Rough figures, taken from calculations and perturbed at random.

For the maximum saddle-point energy of jumps in which the solute moves for the N–vacancy pair moving on the Se sublattice in WSe₂ (P6₃/mmc, bulk 2H, singly positive), the approximate r²SCAN value is about 3.39 eV.
Applied to the N–vacancy pair moving on the O sublattice in HfO₂ (P2₁/c, monoclinic, singly negative), approximate r²SCAN gives the maximum saddle-point energy of jumps in which the solute moves as 3.15 eV.
With the approximate HSE06 functional, the maximum saddle-point energy of jumps in which the solute moves for the Sn–vacancy pair moving on the Ti sublattice in TiO₂ (I4₁/amd, anatase, net charge -4) (remark: The r2SCAN search in 96 sites also met a path whose top is at only about 2.1 eV) works out to about 2.51 eV.
For Ga migration by the vacancy mechanism in La2O3 (P-3m1, hexagonal, on La's site, paired with a vacancy of La, charge -3), the approximate r²SCAN maximum saddle-point energy of jumps in which the solute moves is about 0.97 eV.
For the Ge–vacancy pair moving on the In sublattice in In₂O₃ (Ia3̄, bixbyite, doubly negative), we find the approximate HSE06 maximum saddle-point energy of jumps in which the solute moves to be about 2.36 eV.
The maximum saddle-point energy of jumps in which the solute moves that approximate HSE06 assigns to N migration by the vacancy mechanism in WSe2 (P63/mmc, bulk 2H, on Se's site, paired with a vacancy of Se, charge -1) is 2.6 eV.
